Neither calculated nor measured, every value below is a machine-learned model's estimate of what the named method would find. Some random noise has been added.

Q: What is the surrogate r2SCAN meta-GGA segregation energy (best interface site versus semiconductor bulk, negative values favour pile-up) for interstitial Mo at the interface that Si(110) forms with Os (hcp) (remark: an idealized interface)? A: -2.3 eV.
Checked the surrogate HSE06 hybrid DFT pairing energy for neutral defects (positive = bound) for Sr on the Sc site neighboring a Co interstitial in cubic Sc$_2$O$_3$ and got 4.66 eV.
For the pair binding energy (neutral defects, positive means attraction) for the Li–Be complex (Li_i–Be_Ge) in diamond-cubic germanium, the surrogate HSE06 hybrid DFT value is 1.61 eV.
Next is Os(0001)/HfO$_2$(101) (tetragonal zirconia type) with 6.7 atoms/nm² of N between film and substrate (remark: this method failed a lab check: a work of adhesion's change between two substrates), where surrogate r²SCAN+rVV10 puts the film-substrate work of separation (including relaxation, with the impurity remaining on the surface where it is more stable) at about 0.93 J/m2.
The relaxed work of separation (cost per unit area of detaching the film, with the impurity on the more favourable face) for CoAl(110) on rock salt-structured MgO(001) with 1.3e15 atoms/cm² of N where the two meet (remark: this method failed a lab check: a work of adhesion's change between two substrates), according to surrogate r²SCAN+rVV10, is about 1.7 J/m2.
